# Learned estimates of DFT results for real and hypothetical materials (not calculations)

Calculations on ZnSnF6 (R-3, rhombohedral) with ML-r2SCAN yield a high-frequency dielectric constant ε_∞ (r2SCAN) of 2.27.
With ML-r2SCAN and HSE06, we obtain for Ba2Ru3O8 (C2/m, monoclinic) an ε_∞ of 5.37.
Calculations on ErBiO3 (P-1) with ML-PBE0 yield an ε_∞ of 4.39.
Calculations on CoVO4 (I41/amd, tetragonal) with ML-HSE06 yield an ε_∞ of 6.06.
Calculations on Ba3As4O13 (C2/c, monoclinic) with ML-r2SCAN yield an ε_∞ of 2.87.
Calculations on SnNb2O6 (R3, rhombohedral) with ML-HSE06 yield an ε_∞ of 5.00.
With ML-HSE06, we obtain for AgSmMo2O8 (P4/nnc, tetragonal) an ε_∞ of 4.07.
Calculations on Na5V3F14 (I4/mmm) with ML-r2SCAN+U and PBEsol+U yield an ε_∞ of 2.23.
With ML-r2SCAN, we obtain for ZnBe3Se4 (P3m1, trigonal) a high-frequency dielectric constant ε_∞ (r2SCAN) of 5.75.
Calculations on KNa3MoO5 (C2/m, monoclinic) with ML-HSE06 yield an ε_∞ of 2.73.
With ML-r2SCAN, we obtain for K2AgGaAs2 (Ibam, orthorhombic) an ε_∞ of 8.9.
With ML-HSE06, we obtain for ZnAl2Te4 (P2) an ε_∞ of 7.18.
With ML-r2SCAN, we obtain for GeV2O7 (C2/c, monoclinic) a high-frequency dielectric constant ε_∞ (r2SCAN) of 5.42.
Calculations on Ac3ScO6 (Cmc21, orthorhombic) with ML-HSE06, on the structure from r2SCAN yield an optical dielectric constant ε_∞ calculated with HSE06 of 3.70.
With ML-r2SCAN, we obtain for Fe2MgPtO6 (P21/c, monoclinic) an ε_∞ of 6.78.
With ML-r2SCAN, we obtain for Sr2Bi2Se5 (Pnma, orthorhombic) a high-frequency dielectric constant ε_∞ (r2SCAN) of 9.3.
Calculations on LaHoFeBiO7 (P1, triclinic) with ML-HSE06 yield an ε_∞ of 4.96.
Calculations on BiSnO2Cl (Cmcm, orthorhombic) with ML-r2SCAN yield an ε_∞ of 5.52.
Calculations on Ba(As3)2 (P21/m, monoclinic) with ML-HSE06, on the structure from r2SCAN+rVV10 yield an optical dielectric constant ε_∞ calculated with HSE06 of 10.1.
With ML-HSE06, we obtain for NiGeO3 (R-3) an ε_∞ of 4.06.
Calculations on InYO3 (C2, monoclinic) with ML-r2SCAN yield an ε_∞ of 3.99.
Calculations on Sr4MnPbS4F4 (P4bm, tetragonal) with ML-HSE06 yield an ε_∞ of 4.63.
Calculations on Ra2CuSO6 (Fm-3m, cubic) with ML-r2SCAN yield a high-frequency dielectric constant ε_∞ (r2SCAN) of 5.37.
Calculations on NaHf2CoS6 (Pmn21) with ML-HSEsol yield an ε_∞ of 7.38.